Rough figures, taken from calculations and perturbed at random.

In the approximate r2SCAN (VASP, relaxed) description of S for Si in the film (site 2, with 4 Si as neighbours) at a contact of amorphous Ti0.50Si0.50 on Si, sample 18, the shift in the Schottky barrier for electrons is -0.9 eV.
The shift in the Schottky barrier for electrons obtained with approximate r2SCAN (VASP, relaxed) for Sb in a void on the film side of the a-Ti₀.₅₀Si₀.₅₀/Si interface (wide sample 2, site 1, coordinated by 2 Ti and 7 Si) is 0.1 eV.
The shift in the Schottky barrier for electrons for S substituting for Si in plane 4 (site 8, 4 Si neighbors) at the a-Ti₀.₅₀Si₀.₅₀/Si interface, wide sample 7, according to approximate r2SCAN (VASP, unrelaxed), is -0.44 eV.
The approximate r2SCAN (VASP, relaxed, k points: 4, spin orbit: False) functional places the shift in the Schottky barrier for electrons for Sn substituting for Si in plane 5 (site 1, 4 Si neighbors) at the a-Mo₀.₃₃Si₀.₆₇/Si interface, sample 3 at about 0.01 eV.
Note on As_Si in the film at the a-Ti₀.₅₀Si₀.₅₀/Si interface (wide sample 5, site 11, coordination: 4 Ti, 3 Si): shift in the Schottky barrier for electrons with approximate r2SCAN (Ansatz, on VASP's structure) is about 0.0 eV.
The approximate r2SCAN (Ansatz, on VASP's structure) value of the shift in the Schottky barrier for electrons for B substituting for Si in plane 3 (site 4, 4 Si neighbors) at the a-Ti₀.₅₀Si₀.₅₀/Si interface, sample 14 is 0.30 eV.
